Machine-learning estimates, not calculations

α-quartz silicon(IV) oxide [P3221, no. 154], complex of silicon-site strontium and an oxygen monovacancy by ML-predicted DFT-HSE06 → binding energy for Fermi level in the middle of the gap (energy cost of separating the pair) 3.57 eV
hafnium(IV) oxide [Pca21, no. 29], complex of an oxygen monovacancy and a hafnium self-interstitial by ML-predicted DFT-HSE06 → binding energy for (V_O-Hf_i)× formed from V_O× + Hf_i× (energy cost of separating the pair) 1.8 eV
zinc-blende Si0.5Ge0.5, complex of silicon-site arsenic and a sodium interstitial defect, ordered alloy structure by ML-estimated DFT-HSE06 → binding energy for (As_Si-Na_i)× formed from As_Si• + Na_i• + 2 e⁻ (energy cost of separating the pair) 0.16 eV
diamond cubic Si [Fd-3m], As on Si's site next to B on Si's site by estimated DFT-HSE06 → binding energy for neutral defects (energy cost of separating the pair) 1.51 eV
4H-carborundum [P63mc, no. 186], complex of a carbon monovacancy and a sodium interstitial defect by estimated DFT-HSE06 → binding energy for (V_C-Na_i)′ formed from V_C′′ + Na_i• (energy cost of separating the pair) 2.5 eV
θ-aluminum(III) oxide [C2/m, no. 12], complex of aluminum-site antimony and aluminum-site zirconium by estimated DFT-HSE06 → binding energy for Fermi level in the middle of the gap (energy cost of separating the pair) -0.54 eV
zinc-blende ZnSe [F-43m, no. 216], complex of zinc-site cadmium and a chromium interstitial defect by surrogate DFT-HSE06 → binding energy for (Cd_Zn-Cr_i)× formed from Cd_Zn× + Cr_i× (energy cost of separating the pair) 0.15 eV
wurtzite gallium mononitride [P63mc, no. 186], complex of gallium-site scandium and gallium-site tungsten by ML-estimated DFT-HSE06 → binding energy for (Sc_Ga-W_Ga)•• formed from Sc_Ga× + W_Ga•• (energy cost of separating the pair) 0.15 eV